| crystal | symmetry | case | method | surface energy per unit area [J/m²] |
|---|---|---|---|---|
| MgSnN2 | P-4m2 | (001) surface | ML-r2SCAN meta-GGA | 2.21 |
| (1 0 1) C$_{17}$H$_{15}$N$_{3}$S$_{2}$ surface | P-1 | - | ML-r2SCAN+rVV10 | 0.12 |